K3Ba3P3W2O18 (P-1) was studied in ML-r2SCAN meta-GGA, where its vibrational free energy (1000 K) equals -240 meV/atom. Within ML-r2SCAN+rVV10, Ca2(SO4)S (P-1) is found to have a density of 2.95 g/cm³. the rhombohedral SbI3 (0001)/rhombohedral MoS2 (0001) interface was studied in ML-r2SCAN+rVV10, where its shortest distance across equals 3.65 Å. RbFr2IF2 (P21/m) was studied in ML-r2SCAN shifted to the HSE06 gap + SOC, where its efficiency of an ideal solar cell 0.5 μm thick by direct absorption equals 0.0 %. Cu7Ag7Pd4Pt4Au2 (P1) was studied in ML-r2SCAN+rVV10, where its cohesive energy equals 4.23 eV/atom. intermetallic CaCo2GaSn (R-3m) was studied in ML-r2SCAN meta-GGA, where its wavelength (dip in reflectance) equals 457 nm. Within ML-r2SCAN+rVV10, Pb2TiS4 (Pnma) is found to have a vibrational free energy (600 K) of -187 meV/atom. Within ML-r2SCAN meta-GGA, Ba4TiNbInSn3O16 (P-3) is found to have an estimated least direct gap slope with log volume of -6.62 eV. amorphous Hf55Te20Se25 was studied in ML-r2SCAN+rVV10 (remark: a learned potential made the glass), where its mean bond length equals 2.850 Å. Within ML-r2SCAN meta-GGA, intermetallic La4Ca3 (I4/mmm) is found to have a Debye temperature of 172 K. Within ML-r2SCAN+rVV10, AgTaTe5 (silver tantalum telluride) (Cmcm) is found to have a least unscreened plasma energy over polarisations of 0.87 eV. BaAl2C2 (barium aluminum carbide) (Amm2) was studied in ML-HSE06 hybrid DFT, where its estimated least direct gap equals 1.19 eV. Within ML-r2SCAN meta-GGA, intermetallic Ca4AlSn3 (I4/mcm) is found to have a reflectance (550 nm) of 50.5 %. Within ML-r2SCAN meta-GGA, CaBeO2 (calcium beryllium oxide) (Pna21) is found to have a largest thickness coupling k2 of 11.33 %. Within ML-r2SCAN meta-GGA, intermetallic Sc3NbMn8 (P-31m) is found to have a states at Fermi level of 0.72 per eV per atom. CaPtCu9 (P63/mmc) was studied in ML-r2SCAN meta-GGA, where its reflectance (550 nm) equals 61.2 %.